Surrogate-model predictions

Zn migration by the vacancy mechanism in GaN [P63mc] (wurtzite, on Ga's site, paired with a vacancy of Ga, charge -3) was studied in ML-predicted HSE06, where its migration barrier equals 2.27 eV.
Interstitial indium (In_i) diffusion in MoS2 [#194] (bulk 2H, +3 charge state) was studied in ML-HSE06, where its migration barrier equals 1.25 eV.
Interstitial manganese (Mn_i) diffusion in GaSb [#216] (zinc-blende, +1 charge state) was studied in ML-predicted r²SCAN, where its migration barrier equals 0.45 eV.
Within ML-estimated HSE06, interstitial nitrogen (N_i) diffusion in SnO [#129] (tetragonal, neutral) is found to have a migration barrier of 1.41 eV.